Surrogate-model predictions

{"compound": "4H-SiC", "system": "-1 state of Co_int", "method": "ML-estimated HSE06", "hopping barrier for long-range diffusion [eV]": 1.91}